crystal & theory & remark & unrelaxed Wad [J m-2] \\
\hline
HfSiO₄ with a Re₃Ru overlayer & ML-DFT-r2SCAN & a learned potential made the glass & 1.34 \\
Al₂O₃ with a crystalline Ga₃ScN₄ overlayer & ML-DFT-r2SCAN & a learned potential made the glass & 2.03 \\
HfO₂ with a crystalline W₃Nb overlayer & ML-DFT-r2SCAN & a learned potential made the glass & 3.09 \\
ZrO₂ with a largely disordered Pt₃Y overlayer, with 4.5 O/nm² at the interface & ML-DFT-r2SCAN & a learned potential made the glass & 3.79 \\
HfO₂ with a BaPt overlayer, with 2 O/nm² at the interface & ML-DFT-r2SCAN & a learned potential made the glass & 2.38 \\
SiO₂ with a Hf₃Fe overlayer & ML-DFT-r2SCAN & a learned potential made the glass & 2.94 \\
Al₂O₃ with a crystalline Ta₃Pd overlayer & ML-DFT-r2SCAN & a learned potential made the glass & 3.13 \\
ZrO₂ with a crystalline Ni₃Cr overlayer & ML-DFT-r2SCAN & a learned potential made the glass & 2.35 \\